Estimates, from a fitted model

# ML-estimated band gap [electronvolts]; ML-estimated Debye temperature θ_D [kelvin]
Na3SBr0.29I0.71: 3.20, 250
LiIn0.51Ga0.49Te2: 1.81, 190
Ce2S2.95Pt0.05 (Pnma, No. 62): 1.36, 290
YZn0.9Mn0.1AsO: 1.53, 310
Sb1.9As0.1Se3: 1.14, 180
V3Br2O3F19: 3.17, 210
Tb3.9Tm0.1Si2S3O7: 3.45, 400
In4Te3Pb: 0.31, 150